BeCdSe2 [P-4m2]
functional: ML-r2SCAN shifted to the HSE06 gap
α_dir(589 nm): 0.0 per μm

HfAg2Sb2O10 [Fmm2]
functional: ML-r2SCAN shifted to the HSE06 gap
α_dir(589 nm): 0.1 per μm

Ca2NiUO6 [Cm]
functional: ML-r2SCAN shifted to the HSE06 gap
α_dir(589 nm): 0.0 per μm

KCeV4O12 [P21/c]
functional: ML-r2SCAN+U shifted to the HSE06 gap
α_dir(589 nm): 0.1 per μm

SrSe3 [P21212]
functional: ML-r2SCAN+rVV10 shifted to the HSE06 gap
α_dir(589 nm): 15.5 per μm

TiNiPb [F-43m]
functional: ML-r2SCAN shifted to the HSE06 gap
α_dir(589 nm): 68.7 per μm

LaN2H14Al2 [Pbcn]
functional: ML-r2SCAN+rVV10 shifted to the HSE06 gap
α_dir(589 nm): 0.0 per μm

ZrMgCs2Se4 [C2/c]
functional: ML-r2SCAN+rVV10 shifted to the HSE06 gap
α_dir(589 nm): 0.0 per μm

C22H26Br2N6Pd [P-1]
functional: ML-r2SCAN+rVV10 shifted to the HSE06 gap
α_dir(589 nm): 0.0 per μm

ReMnO5 [P-1]
functional: ML-r2SCAN shifted to the HSE06 gap
α_dir(589 nm): 0.0 per μm

Tl2BrClF8 [Immm]
functional: ML-r2SCAN shifted to the HSE06 gap
α_dir(589 nm): 0.0 per μm

BiY6SbSO11 [P21/m]
functional: ML-r2SCAN shifted to the HSE06 gap
α_dir(589 nm): 0.1 per μm

Sc2GeB2H4N10 [C2]
functional: ML-r2SCAN+rVV10 shifted to the HSE06 gap
α_dir(589 nm): 0.0 per μm

PbSi12H12 [P31c]
functional: ML-r2SCAN shifted to the HSE06 gap
α_dir(589 nm): 0.0 per μm

IrLi6RbO6 [R-3m]
functional: ML-r2SCAN shifted to the HSE06 gap
α_dir(589 nm): 5.0 per μm

OsCd3UCa3O12 [Pm]
functional: ML-r2SCAN shifted to the HSE06 gap
α_dir(589 nm): 4.0 per μm

Na3SCl [C2/m]
functional: ML-r2SCAN+rVV10 shifted to the HSE06 gap
α_dir(589 nm): 0.0 per μm

YCaCsO3 [Cmcm]
functional: ML-r2SCAN shifted to the HSE06 gap
α_dir(589 nm): 0.0 per μm

TlRuCl6 [R-3m]
functional: ML-r2SCAN shifted to the HSE06 gap
α_dir(589 nm): 16.7 per μm

CeAgCs2Cl6 [Fm-3m]
functional: ML-r2SCAN+U shifted to the HSE06 gap
α_dir(589 nm): 0.0 per μm

VRbP2O7 [P21/c]
functional: ML-r2SCAN+U shifted to the HSE06 gap
α_dir(589 nm): 0.0 per μm

Sr3K2I8 [C2/m]
functional: ML-r2SCAN shifted to the HSE06 gap+SOC
α_dir(589 nm): 0.0 per μm

Sr2GeAs2 [Cmc21]
functional: ML-r2SCAN shifted to the HSE06 gap
α_dir(589 nm): 19.5 per μm

NH4GaF4 [I4/mcm]
functional: ML-r2SCAN+rVV10 shifted to the HSE06 gap
α_dir(589 nm): 0.0 per μm

Rb3DyF8 [I4/mmm]
functional: ML-r2SCAN shifted to the HSE06 gap
α_dir(589 nm): 0.0 per μm

C8H14N2O7 [P-1]
functional: ML-r2SCAN shifted to the HSE06 gap
α_dir(589 nm): 0.0 per μm

VCa2Cl6 [C2/m]
functional: ML-r2SCAN+U+rVV10 shifted to the HSE06 gap
α_dir(589 nm): 0.0 per μm

C2H8BrClN4S2 [C2/c]
functional: ML-r2SCAN+rVV10 shifted to the HSE06 gap
α_dir(589 nm): 0.0 per μm

Na3(B12H12)Cl [R-3m]
functional: ML-r2SCAN shifted to the HSE06 gap
α_dir(589 nm): 0.0 per μm

Ag2SiO3 [Cmc21]
functional: ML-r2SCAN shifted to the HSE06 gap
α_dir(589 nm): 0.0 per μm

Sc3YTe6 [P21/m]
functional: ML-r2SCAN+rVV10 shifted to the HSE06 gap
α_dir(589 nm): 20.9 per μm

Bi4Ti3O12 [I-43d]
functional: ML-r2SCAN shifted to the HSE06 gap
α_dir(589 nm): 0.0 per μm